Ta4Mn15ZnPt21S14 (I4/mmm) by ML-DFT-r2SCAN → atomic volume 17.0 Å3/atom
scheelite-type RaMoO4, oxygen-site nitrogen by ML-r2SCAN with HSE06 band edges (remark: further charges may be stable) → donor ionization energy (0/1+) 3.61 eV
LiGeSbTe3 (P1) by ML-r2SCAN+rVV10 and r2SCAN → maximum longitudinal piezoelectric stress coefficient 1.96 C m⁻²
rhombohedral Rb2Ru(IO3)6 (R-3, no. 148), at 300 K by ML-DFT-r2SCAN → lattice thermal conductivity 1.20 W m-1 K-1